Estimated by a model fitted to DFT

## P-4m2 InGaSb2(100) [zincblende (110)] on Fm-3m SrTe(100)
estimated r²SCAN+rVV10 results
work of separation: 0.3 J/m²

## Fe (110) coating on Ti-terminated Ti<sub>2</sub>AlN (0001) (211 MAX type)
estimated r²SCAN+rVV10 results
remark: this method has passed no lab check, and failed one on pairs that react
work of separation: 5.2 J/m²

## Nb<sub>5</sub>Te<sub>4</sub> (110)/RbN<sub>3</sub> (112) stack
estimated r²SCAN+rVV10 results
remark: this method failed a lab check: work of separation
work of separation: 0.4 J/m²

## P-6m2 WC(10-10) on Pm-3m RbCaF3(110)
estimated r²SCAN+rVV10 results
remark: this method failed a lab check: work of separation
work of separation: 0.6 J/m²

## P63/mmc MnTe(10-10) on P63/mmc LaSeF(10-10)
estimated r²SCAN+rVV10 results
work of separation: 0.6 J/m²

## Tl (0001) coating on Li<sub>2</sub>O (111) (antifluorite type)
estimated r²SCAN+rVV10 results
remark: this method failed a lab check: a work of adhesion's change between two substrates
work of separation: 0.4 J/m²

## GaSe (0001) (P6<sub>3</sub>/mmc)/cubic ZnS (111)A stack
estimated r²SCAN+rVV10 results
work of separation: 0.2 J/m²

## tetragonal YSi<sub>2</sub> (001)/Zr<sub>5</sub>Al<sub>3</sub>C (10-10) stack
estimated r²SCAN+rVV10 results
work of separation: 3 J/m²